Machine-learning estimates, not calculations

According to ML-predicted r2SCAN+rVV10, YbSi2(11-20) [P6/mmm] deposited on LiH(100) [Fm-3m] (remark: this method failed a lab check: work of separation) has a work of separation W_sep of 0.58 J m-2.